Estimated by a model fitted to DFT

Within estimated HSE06, the 1NN complex of Sr occupying one B site with W on the B sublattice in h-BN [P63/mmc] is found to have a stabilization energy of the pair in Sr_B(-1) + W_B(-1) → Sr_B–W_B(-2) of 0.62 eV.
A missing Ga atom beside Cl in place of one P atom in 3C-GaP was studied in estimated HSE06, where its binding energy of the complex formed via Cl_P(+2) + v_Ga(-3) → Cl_P–v_Ga(-1) equals 3.28 eV.
Within estimated HSE06, interstitial C next to interstitial Mn in diamond cubic Si [Fd-3m] is found to have a binding energy of the complex formed via C_i(-1) + Mn_i(0) → C_i–Mn_i(-1) of 2.23 eV.
The Sr_Al-V_Al pair in α-Al2O3 was studied in ML-predicted HSE06, where its binding energy in the neutral charge state equals 2.31 eV.
The F_O-Sr_Sn complex in rutile SnO2 was studied in ML-estimated HSE06, where its charge-neutral pair binding energy equals 3.21 eV.
Li on the La site paired with a F_i interstitial in hexagonal La2O3 [P-3m1] was studied in surrogate HSE06, where its complex binding energy for total charge -3 equals 0.14 eV.
Within ML-predicted HSE06, the nearest-neighbour pair of the Al_In substitutional defect and interstitial Be in bixbyite In2O3 is found to have a defect-pair binding energy for Al_In(0) + Be_i(+2) → Al_In–Be_i(+2) of 0.43 eV.
The Cl_i defect adjacent to Mo substituting for Zr in monoclinic ZrO2 [P21/c] was studied in ML-estimated HSE06, where its energy lowering upon pairing, Mo_Zr(-1) + Cl_i(-1) → Mo_Zr–Cl_i(-2) equals 0.27 eV.
Within ML-predicted HSE06, a nearest-neighbor pair of a Fe_Hf substitution and an Ag_Hf substitution in polar orthorhombic HfO2 is found to have a charge-neutral pair binding energy of 0.62 eV.
Within ML-estimated HSE06, substitutional Li on the Ga sublattice next to an O_i interstitial in β-Ga2O3 [C2/m] is found to have a binding energy of the neutral pair of 2.1 eV.
A single Sn atom replacing Ga directly beside an extra Be atom between lattice sites in α-GaN was studied in ML-HSE06, where its binding energy for Sn_Ga(+1) + Be_i(+2) → Sn_Ga–Be_i(+3) equals -1.06 eV.
Within ML-predicted HSE06, the first-neighbour pair formed by a single P atom replacing Al and one Be atom in place of a host Al atom in zinc-blende AlAs is found to have a binding energy (positive if they attract) (Be_Al(-1) + P_Al(+2) → Be_Al–P_Al(+1)) of 0.7 eV.